Surrogate-model predictions for materials that may not exist (not calculations).

C17H11N5O2 [P1, no. 1] | ML-r2SCAN+rVV10 | me* 6.8 mₑ
Mg30NiVO32 [P4/mmm] | ML-r2SCAN+U | me* 20.4 mₑ
Tl3Y2SbS6 [C2/m, no. 12] | ML-r2SCAN+rVV10 | me* 0.30 mₑ
P8H5N4NaO4 [P-1, no. 2] | ML-r2SCAN+rVV10 | me* 3.2 mₑ
Sn3O2(OH)2 [R3c, no. 161] | ML-r2SCAN, over all directions | me* 0.89 mₑ
Ba4Ra3SrSn8O24 [P4/mmm, no. 123] | ML-HSE06 with spin-orbit coupling where it matters, over all directions | me* 0.237 mₑ
Cs4La6Sn2Ge5Br15Cl3 [P3m1, no. 156] | ML-r2SCAN+rVV10 | me* 0.51 mₑ
SrCdPbO4 [P2/m, no. 10] | ML-HSE06 with spin-orbit coupling where it matters, over all directions | me* 0.31 mₑ
Ba2Na2InSbSe6S12 [I4mm, no. 107] | ML-r²SCAN | me* 1.20 mₑ
Ca2TiWO6 [P2_1/c, no. 14] | ML-r2SCAN+U | me* 1.18 mₑ
YPS4 [P-1, no. 2] | ML-r2SCAN+rVV10 | me* 1.06 mₑ
BaTlO4F [P-1] | ML-r²SCAN | me* 1.04 mₑ
BaMgSbF7 [P2_1/c, no. 14] | ML-r²SCAN | me* 2.43 mₑ
ordered Cs0.5Rb0.5FeBr2Cl2 [C2/m, no. 12] | ML-r2SCAN+U+rVV10 | me* 34 mₑ
MgNi2AsO6 [P1] | ML-r2SCAN+U | me* 6.6 mₑ
Rb3K2ReO6 [C2/m] | ML-r²SCAN | me* 1.34 mₑ
K2PuBr2Cl4 [C2/m, no. 12] | ML-r2SCAN+rVV10 | me* 18.7 mₑ
Sr9In4Ga2O18 [C2/c, no. 15] | ML-r2SCAN, without spin-orbit coupling, over all directions | me* 0.38 mₑ
Zr8Te3SeN8 [I4/mmm] | ML-r2SCAN+rVV10 | me* 0.43 mₑ
SiNi2O4 [Cm, no. 8] | ML-r2SCAN+U | me* 10.5 mₑ
Sr2Y2Cu2TeSeS4 [Cmcm] | ML-r2SCAN+rVV10 | me* 0.68 mₑ
Ba3Br5Cl [C2/c, no. 15] | ML-r2SCAN+rVV10 | me* 0.77 mₑ
Mg5Al2V5Fe3O20 [I-4m2, no. 119] | ML-r²SCAN | me* 6.7 mₑ
Ba3AgUO6 [Pnn2, no. 34] | ML-r2SCAN+rVV10 | me* 2.39 mₑ